Estimates for ideal, clean interfaces

NbPd3 (001) (I4/mmm) on a TiIr3 (110) (Pm-3m) substrate by surrogate r²SCAN+rVV10 => work of separation 5.87 J/m²